Machine-learning estimates, not calculations

Q: What does estimated r2SCAN+rVV10 give for the R-3m RbDyO2(0001)/P21212 As2SO6(001) interface?
A: The interface separation energy is 0.4 J/m2.

Task: estimate the estimated r2SCAN+rVV10 result for Pnma PtSi(011) on P212121 BaSiO3(001) (remark: this method failed a lab check: work of separation).
Answer: interface separation energy 1.4 J/m2

Task: estimate the estimated r2SCAN+rVV10 result for the R-3m cesium oxide (0001)/Pnma TlAgTe(001) interface.
Answer: interface separation energy 0.3 J/m2

Q: What does estimated r2SCAN+rVV10 give for the Pnnm iron diphosphide (010)/Pca21 hafnium oxide (110) interface?
A: The interface separation energy is 1.4 J/m2.